Output of a DFT surrogate (not calculations).

amorphous ZrO2 with a CoTc overlayer / ML-r2SCAN (remark: a learned potential made the glass; this method failed a lab check) / effective work function: 4.3 eV
amorphous HfO2 with a largely disordered PbTa overlayer / ML-r2SCAN (remark: a learned potential made the glass; this method failed a lab check) / effective work function: 4.0 eV
amorphous Al2O3 with a largely disordered PbTa overlayer, with 7 O/nm² at the interface / ML-r2SCAN (remark: a learned potential made the glass; this method failed a lab check) / effective work function: 4.5 eV
amorphous SiO2 with a Pt3Mo overlayer / ML-r2SCAN (remark: a learned potential made the glass; this method failed a lab check) / effective work function: 4.9 eV
Co3Ni on amorphous ZrO2 / ML-r2SCAN (remark: a learned potential made the glass; this method failed a lab check) / effective work function: 4.4 eV
Ti3La on amorphous SiO2 / ML-r2SCAN (remark: a learned potential made the glass; this method failed a lab check) / effective work function: 3.2 eV
AlSi3 on amorphous ZrO2 with 7 O/nm² between them / ML-r2SCAN (remark: a learned potential made the glass; this method failed a lab check) / effective work function: 3.7 eV
amorphous ZrO2 with a crystalline Cr3Be overlayer / ML-r2SCAN (remark: a learned potential made the glass; this method failed a lab check) / effective work function: 3.9 eV
amorphous ZrO2 with a BiTi overlayer / ML-r2SCAN (remark: a learned potential made the glass; this method failed a lab check) / effective work function: 3.8 eV
amorphous Al2O3 with a crystalline MoOs overlayer, with 4.5 O/nm² at the interface / ML-r2SCAN (remark: a learned potential made the glass; this method failed a lab check) / effective work function: 4.9 eV
PtTi on amorphous SiO2 / ML-r2SCAN (remark: a learned potential made the glass; this method failed a lab check) / effective work function: 4.0 eV
amorphous ZrO2 with a crystalline HfZrN2 overlayer, with 4.5 O/nm² at the interface / ML-r2SCAN (remark: a learned potential made the glass; this method failed a lab check) / effective work function: 3.8 eV
amorphous ZrO2 with a crystalline In3TaN4 overlayer, with 7 O/nm² at the interface / ML-r2SCAN (remark: a learned potential made the glass; this method failed a lab check) / effective work function: 4.9 eV
amorphous Al2O3 with a largely disordered Tl3Hf overlayer, with 7 O/nm² at the interface / ML-r2SCAN (remark: a learned potential made the glass; this method failed a lab check) / effective work function: 4.5 eV
amorphous HfSiO4 with an AgTi overlayer / ML-r2SCAN (remark: a learned potential made the glass; this method failed a lab check) / effective work function: 4.0 eV
amorphous HfO2 with a crystalline CrN overlayer, with 4.5 O/nm² at the interface / ML-r2SCAN (remark: a learned potential made the glass; this method failed a lab check) / effective work function: 5.2 eV
amorphous ZrO2 with a crystalline NbC overlayer / ML-r2SCAN (remark: a learned potential made the glass; this method failed a lab check) / effective work function: 4.0 eV
crystalline CuMo on amorphous Al2O3 / ML-r2SCAN (remark: a learned potential made the glass; this method failed a lab check) / effective work function: 4.2 eV
Ni3Y on amorphous HfO2 / ML-r2SCAN (remark: a learned potential made the glass; this method failed a lab check) / effective work function: 3.7 eV
amorphous SiO2 with an AlSi3 overlayer / ML-r2SCAN (remark: a learned potential made the glass; this method failed a lab check) / effective work function: 4.0 eV
amorphous SiO2 with a MgZr overlayer / ML-r2SCAN (remark: a learned potential made the glass; this method failed a lab check) / effective work function: 3.4 eV
amorphous ZrO2 with a crystalline Cu3Ir overlayer / ML-r2SCAN (remark: a learned potential made the glass; this method failed a lab check) / effective work function: 4.5 eV
largely disordered NiPb on amorphous HfO2 / ML-r2SCAN (remark: a learned potential made the glass; this method failed a lab check) / effective work function: 4.2 eV
amorphous ZrO2 with a crystalline HfAlN2 overlayer, with 7 O/nm² at the interface / ML-r2SCAN (remark: a learned potential made the glass; this method failed a lab check) / effective work function: 4.2 eV
amorphous HfO2 with a crystalline Ta3TiC4 overlayer, with 7 O/nm² at the interface / ML-r2SCAN (remark: a learned potential made the glass; this method failed a lab check) / effective work function: 4.0 eV
amorphous HfO2 with a crystalline Ti3ZrN4 overlayer, with 4.5 O/nm² at the interface / ML-r2SCAN (remark: a learned potential made the glass; this method failed a lab check) / effective work function: 4.7 eV
amorphous SiO2 with a Ti3Fe overlayer / ML-r2SCAN (remark: a learned potential made the glass; this method failed a lab check) / effective work function: 3.7 eV
amorphous Al2O3 with a Pt3Re overlayer, with 2 O/nm² at the interface / ML-r2SCAN (remark: a learned potential made the glass; this method failed a lab check) / effective work function: 5.4 eV
amorphous Al2O3 with a Ni3Hf overlayer / ML-r2SCAN (remark: a learned potential made the glass; this method failed a lab check) / effective work function: 4.1 eV
amorphous HfO2 with a crystalline MoNb overlayer, with 4.5 O/nm² at the interface / ML-r2SCAN (remark: a learned potential made the glass; this method failed a lab check) / effective work function: 4.1 eV
amorphous ZrO2 with a Zn3Ba overlayer / ML-r2SCAN (remark: a learned potential made the glass; this method failed a lab check) / effective work function: 3.5 eV
crystalline Ni3Ir on amorphous SiO2 / ML-r2SCAN (remark: a learned potential made the glass; this method failed a lab check) / effective work function: 4.8 eV